{"formula": "amorphous ZrO2-doped ZnO (12 mol% ZrO2)", "xc": "ML-r2SCAN", "remark": "a learned potential made the glass", "low-frequency dielectric constant": 14.2}
{"formula": "amorphous Te49Ge26As25", "xc": "ML-r2SCAN", "remark": "a learned potential made the glass", "low-frequency dielectric constant": 22.5}
{"formula": "amorphous Al0.75La0.25O1.02N0.32", "xc": "ML-r2SCAN", "remark": "a learned potential made the glass", "low-frequency dielectric constant": 13.8}
{"formula": "amorphous GeO2-MgO-SiO2 (molar ratio 60:21:19)", "xc": "ML-r2SCAN", "remark": "a learned potential made the glass", "low-frequency dielectric constant": 6.94}